Neural-network predictions:

At the ML-r2SCAN with HSE06 band edges level, the interface between VCoSi and CdSe (0001) (remark: this method failed a lab check) shows an E_c − E_F at the interface of -0.41 eV.
According to ML-r2SCAN and r2SCAN+rVV10, GeBiBS4 (C2/m, monoclinic) has a static dielectric constant of 23.5.